| Compound | Space group | Case | Functional | Result |
|---|---|---|---|---|
| BaMg₇P₁₂ (barium magnesium phosphide) | Pc | temperature: 300 K | ML-r2SCAN | coherences' conductivity κC as a percentage of total lattice thermal conductivity 12.7 |
| NaZn2AlTe4 | I-42m | at 300 K | ML-r2SCAN+rVV10 | lattice thermal conductivity including grain-boundary scattering (100 nm grains) 1.58 W/m-K |